Learned estimates of DFT results for real and hypothetical materials:

ML-r2SCAN meta-GGA run on Ta₃H₆W₄Au₂F₃ (Cmmm, No. 65) finished: free-carrier plasma frequency = 3.67 eV
ML-r2SCAN meta-GGA run on Au₂Pd₈Se (C2/m, No. 12), (001)-oriented surface finished: work function Φ = 5.05 eV
ML-r2SCAN meta-GGA run on Bi₂Rh₂La (P4/nmm, No. 129) finished: formation energy from the elements = -0.60 eV per atom
ML-r2SCAN+rVV10 run on BL NiTc₂O₈ (remark: this method failed a lab check) finished: work of separation = 0.303 J m⁻²
ML-r2SCAN+rVV10 with HSE06 band edges run on Ir(111) on a LiTaO₃(112̄0) substrate finished: barrier height Φ_Bn = 1.97 eV
ML-r2SCAN+rVV10 on a learned potential's paths run on HgAgSeI (Pmma, No. 51), Ag vacancy (V_Ag) diffusion, ion charge: 1, path: the easiest finished: migration barrier = 0.24 eV
ML-r2SCAN+rVV10 run on amorphous Sb30As24Se35Te11 (remark: a learned potential made the glass) finished: mass density ρ_m = 5.26 g/cm^3
ML-r2SCAN+D3 run on As₅₃Ga₄S₄₃ glass (remark: a learned potential made the glass) finished: formation energy = -0.06 eV per atom
ML-r2SCAN meta-GGA run on Al₇Au₂Y₃ (R3̄m, No. 166) finished: free-carrier plasma frequency = 3.81 eV
ML-HSE06 hybrid DFT run on Sr2VO(PO4)2 (Cc), (11-1) surface, from the bulk band edges finished: ionisation energy = 7.06 eV
ML-HSE06 hybrid DFT run on In₂O₃ (R3̄c, No. 167), In-site Zn (remark: further charges may be stable) finished: (-1/0) acceptor level above the valence band = 0.79 eV
ML-r2SCAN+rVV10 run on Cs4FeTe3 (P213) finished: formation energy from the elements = -0.98 eV per atom
ML-r2SCAN+rVV10 run on GaMnCsGeSb₆Te₁₄ (P1̄, No. 2) finished: compression modulus = 22.4 GPa
ML-r2SCAN meta-GGA run on SnZnO (I4/mmm, No. 139), (110)-oriented surface finished: surface formation energy = 0.28 J m⁻²
ML-r2SCAN+rVV10 run on Cmcm ZrSi2(010) on I-42d CuInS2(110) (remark: this method failed a lab check) finished: work of separation = 1.95 J m⁻²
ML-r2SCAN with HSE06 band edges run on ScAsO4 (I41/amd), H on O's site, in the growth that favours it most (remark: further charges may be stable) finished: formation energy (E_F = E_g/2) = 1.59 eV
ML-RPBE run on ZnRbLaP₂ (P3m1, No. 156), (011̄1)-oriented surface finished: OH adsorption energy (RPBE) = -0.35 eV
ML-r2SCAN+rVV10 with HSE06 band edges run on Au(110)/ZrS₃(001) interface (remark: this method failed a lab check) finished: barrier height Φ_Bn = 0.19 eV
ML-r2SCAN meta-GGA run on NiCa₂Si₂ (P3m1, No. 156) finished: estimated VBM–CBM gap = 0.00 eV
ML-r2SCAN with HSE06 band edges run on SrZr4(AsO4)6 (R-3), C on O's site (remark: further charges may be stable) finished: (-1/0) acceptor level above the valence band = 4.05 eV
ML-r2SCAN+rVV10 run on amorphous Te48Al44Ti8 oxide (remark: a learned potential made the glass) finished: formation energy = -2.10 eV per atom
ML-r2SCAN+rVV10 with HSE06 band edges run on monolayer SnO on Os(10-10) (remark: this method failed a lab check) finished: barrier height Φ_Bn = 1.95 eV
ML-r2SCAN with HSE06's shift run on Ta₀.₄₆Si₀.₂₉Te₀.₂₅O₂.₂₃ glass (remark: a learned potential made the glass; this method failed a lab check) finished: estimated optical gap E_opt from Tauc extrapolation = 4.35 eV
ML-r2SCAN with HSE06's shift run on As₁₆Sb₁₆Se₄₇Te₂₁ glass (remark: a learned potential made the glass; this method failed a lab check) finished: estimated optical gap E_opt from Tauc extrapolation = 1.04 eV